Approximate values from a learned model for real and hypothetical materials:

ML-r²SCAN gives BaLaMgNbO6 in R3 a rigidity modulus of 78 GPa. ML-r2SCAN+rVV10 gives Sn$_{2}$MnP$_{2}$ in R$\bar{3}$m an estimated band gap of 0.00 eV. an ML model of an optimally tuned hybrid predicts that Al2Zn4TeSeI2Cl8 in P1 has an estimated band gap of 5.13 eV. ML-r²SCAN gives Ti$_{4}$GaC$_{2}$Bi$_{2}$ (20$\bar{2}$3) in P6$_{3}$/mmc a surface energy of 1.04 J m⁻². ML-r2SCAN+rVV10 gives C$_{7}$H$_{3}$NO$_{4}$Zn in Pna2$_{1}$ a conduction-band effective mass of 8.5 mₑ. ML-r²SCAN gives MgBe2AlP3 in P63 a bulk modulus B of 85 GPa. an ML model of a dielectric-dependent hybrid + spin-orbit coupling gives a β-Y$_{2}$O$_{3}$/β-Al$_{0.25}$Ga$_{1.75}$O$_{3}$ heterostructure grown on β-Al$_{0.5}$Ga$_{1.5}$O$_{3}$($\bar{2}$01) (remark: this method failed a lab check) a barrier height for electrons going from β-Y$_{2}$O$_{3}$ to β-Al$_{0.25}$Ga$_{1.75}$O$_{3}$ of -1.61 eV. ML-r2SCAN with HSE06 band edges predicts that InBi on top of α-Ga$_{2}$O$_{3}$(11$\bar{2}$0) (remark: this method failed a lab check) has a Schottky barrier to the conduction band of 0.85 eV. ML-r²SCAN gives Ni$_{2}$Ge$_{4}$PdPt$_{2}$ in I4$_{1}$/acd a rigidity modulus of 56 GPa. an ML model of a dielectric-dependent hybrid + spin-orbit coupling gives a NaNbO$_{3}$/SrHfO$_{3}$ heterostructure grown on LSAT(001) (remark: this method failed a lab check) a barrier height for electrons going from NaNbO$_{3}$ to SrHfO$_{3}$ of 2.65 eV. ML-r²SCAN predicts that Ta$_{67}$B$_{17}$Co$_{16}$ metallic glass (remark: a learned potential made the glass) has a density of 14.87 g/cm^3. ML-r2SCAN+rVV10 predicts that a stack of two Co$_{3}$RhSe$_{8}$ monolayers (remark: this method failed a lab check) has a W$_{sep}$ of 0.670 J m⁻².